Estimates for ideal, clean interfaces

When R-3m Bi2Te2Se(0001) on P42/nmc HfO2(101) is calculated with surrogate r²SCAN+rVV10, the work of separation (WoS) is 0.3 J m⁻².